Estimates for ideal, clean interfaces

- NbN (100) (Fm-3m) covered by NdHg (100) (Pm-3m): ML-estimated r2SCAN+rVV10 interface separation energy 2.06 J/m^2
- Ca(111) on SnO2(110) (rutile structure): ML-estimated r2SCAN+rVV10 (remark: this method failed a lab check: a work of adhesion's change between two substrates) work of interfacial separation per unit area 3.24 J/m^2
- I4/m Nb4N5(001) on P4/nmm HfSiS(001): ML-estimated r2SCAN+rVV10 interface separation energy 1.05 J/m^2
- LaRh2 (100) (Fd-3m) covered by Zr3Si (100) (P42/n): ML-estimated r2SCAN+rVV10 interface separation energy 3.91 J/m^2